Neural-network predictions for materials that may not exist:

Q: What does ML-r2SCAN+rVV10 give for As2S in #164?
A: The formation energy is 0.0 eV per atom.

Q: What does ML-hybrid DFT (HSE06) give for amorphous Ga–Mg–Ge–O (24.3 at.% Ga, 9.3 at.% Mg, 6.9 at.% Ge and 59.5 at.% O) (remark: a learned potential made the glass)?
A: The estimated gap with tail states is 4.3 eV.